Estimated by a model fitted to DFT

Crystal, Method, Work of separation [J/m²]
Ag3PS4(010) [Pmn21] with a HfS2(0001) [P-3m1] overlayer, surrogate r2SCAN+rVV10, 0.27
I4/mmm Pt2Si(101) on P63/mcm Y5Si3(10-10), surrogate r2SCAN+rVV10, 3.32